Estimates for ideal, clean interfaces

LiPd(10-11) (P-6m2) with a TaB2(10-11) (P6/mmm) overlayer / estimated r²SCAN+rVV10 / interface separation energy: 2.5 J m-2